Machine-learning estimates, not calculations

ML-HSE06 predicts that the N_Si-Pd_Si complex in Si-I has a binding energy (positive if they attract) (N_Si(+1) + Pd_Si(0) → N_Si–Pd_Si(+1)) of 1.5 eV. estimated HSE06 predicts that Be on In's site next to Mo on In's site in cubic InP (F-43m) has a binding energy of the pair in charge state +2 of 0.71 eV. ML-predicted HSE06 gives Ti substituting for Ga and a single Li interstitial on neighbouring sites in hexagonal GaN (remark: shallow levels aren't counted) a ε(+2/+1) − E_V of 2.32 eV. estimated HSE06 gives a Cr interstitial beside Al on the Hf site in polar orthorhombic HfO2 (Pca21) an association energy for Al_Hf(-1) + Cr_i(-3) → Al_Hf–Cr_i(-4) of 0.03 eV. estimated HSE06 gives a Ga_Si substitution paired with substitutional W on the Si sublattice in zinc-blende SiGe (F-43m) (an ordered alloy) a defect-pair binding energy for Ga_Si(-1) + W_Si(0) → Ga_Si–W_Si(-1) of 0.07 eV. surrogate HSE06 predicts that Fe on B's site next to interstitial Mn in zinc-blende BAs (remark: shallow levels aren't counted) has a 0/-1 level relative to the VBM of 1.79 eV. estimated HSE06 predicts that Te on O's site next to Y on Al's site in α-Al2O3 has a charge-conserving binding energy for Te_O(0) + Y_Al(0) → Te_O–Y_Al(0) of 0.37 eV. estimated r2SCAN gives Sn_Ca bound to a nearest-neighbour Ca vacancy with charge -2 in fluorite CaF2 a migration barrier of 2.05 eV. estimated HSE06 gives S on N's site next to W on Al's site in wurtzite AlN (P63mc) (remark: shallow levels aren't counted) a ε(+3/+2) above the valence band maximum of 1.64 eV. ML-predicted HSE06 gives a single Ge vacancy with the Na_i defect as its nearest neighbour in diamond-cubic Ge a binding energy evaluated at the valence band's top of 0.56 eV. surrogate HSE06 predicts that fluorine at a carbon site next to a potassium interstitial in 4H-SiC has a binding energy of the pair in charge state +2 of 0.38 eV. ML-estimated HSE06 gives mobile interstitial As with charge +3 in GaP (zinc-blende) a hopping barrier for long-range diffusion of 1.62 eV. ML-predicted HSE06 predicts that boron on the zirconium site next to an extra, interstitial zirconium atom in Hf0.5Zr0.5O2 in hafnia's polar orthorhombic form, with Hf and Zr in alternate (001) planes has a charge-conserving binding energy for B_Zr(0) + Zr_i(+4) → B_Zr–Zr_i(+4) of 2 eV. ML-estimated HSE06 gives the Cl-on-O substitution paired with a single In atom replacing Zn at nearest-neighbour distance in wurtzite ZnO a pair binding energy at total charge +2 of -0.79 eV. ML-HSE06 predicts that Be on Ga's site next to Y on Zn's site in InGaZnO4 (P2/m) (an ordered alloy) has a neutral-state association energy of 2.8 eV. ML-predicted r2SCAN predicts that vacancy-assisted Be on C sites (with V_C) with charge -2 in C (diamond-cubic) has a migration barrier of 4.56 eV.